Q: What does ML-r2SCAN+rVV10 give for amorphous Si21As15Te25S39 (at.%) (remark: a learned potential made the glass)?
A: The mass per unit volume is 3.32 g/cc.

Task: estimate the ML model of a dielectric-dependent hybrid + spin-orbit coupling result for Sr0.5Ca0.5Zr0.25Ti0.75O3/Ba0.5Sr0.5TiO3 on KTa0.5Sb0.5O3(001) (remark: this method failed a lab check).
Answer: conduction band step from Sr0.5Ca0.5Zr0.25Ti0.75O3 to Ba0.5Sr0.5TiO3 -0.27 eV

Q: What does ML-r2SCAN+rVV10 with HSE06 band edges give for Na2Te(111) (Fm-3m) grown on BaSnO3(100) (Pm-3m)?
A: The valence band step from BaSnO3 to Na2Te is 1.81 eV.

Q: What does ML-r2SCAN+rVV10 with HSE06 band edges give for BaWO4(001) (I41/a) grown on Cu3VS4(110) (P-43m), fit 2?
A: The valence band step from Cu3VS4 to BaWO4 is -3.32 eV.

Q: What does ML-r2SCAN+rVV10 give for the (3 1 0) facet of Na6PbO5 (sodium lead oxide) in I4mm?
A: The E_vac − E_VBM is 3.79 eV.

Task: estimate the ML-r2SCAN with hybrid band edges result for the a-Ba0.9Al0.1O1.05/GaN heterojunction (remark: a learned potential made the glass; this method failed a lab check).
Answer: conduction band step from GaN to Ba0.9Al0.1O1.05 0.92 eV

Task: estimate the ML-PBEsol + spin-orbit coupling result for intermetallic RhIr2 in Immm.
Answer: intrinsic resistivity at 300 K 6.9 μΩ-cm

Q: What does ML-r2SCAN give for Ba4TiMn3F24 (barium titanium manganese fluoride) in C2?
A: The estimated bandgap energy is 2.91 eV.

Task: estimate the ML-r2SCAN+U result for Bi6O11 (bismuth oxide) in P-31m.
Answer: modulus of rigidity 36.0 GPa

Q: What does ML-r2SCAN+rVV10 give for the (1 1 0) facet of Pt5Zn4Sb (platinum zinc antimonide) in Cmmm?
A: The work function is 4.75 eV.

Task: estimate the ML-HSE06 + spin-orbit coupling result for the Hg0.0625Zn0.6875Cd0.25Se/Zn0.125Mg0.875S0.25Se0.75 interface, strained to GaAs (001) (remark: this method failed a lab check).
Answer: valence band step from Zn0.125Mg0.875S0.25Se0.75 to Hg0.0625Zn0.6875Cd0.25Se 0.93 eV

Task: estimate the ML-HSE06 result for the (001) surface of CuMg24Ni7O32 in P4/mmm (from the bulk band edges).
Answer: E_vac − E_VBM 4.98 eV

Task: estimate the ML-PBEsol result for Be3In2Si6O18 in P6/mcc.
Answer: bulk modulus B0 152 GPa

Task: estimate the ML-r2SCAN result for the (1 1 0) facet of Sc4Zr2HfN8 (scandium zirconium hafnium nitride) in C2/m.
Answer: surface energy 1.60 J m-2

Task: estimate the ML-r2SCAN+rVV10 result for Ba2In2As2P in C2/m.
Answer: estimated bandgap energy 0.00 eV

Q: What does ML-HSE06 give for Hf2TiGeO8 in R-3c?
A: The optical permittivity ε_opt is 4.74.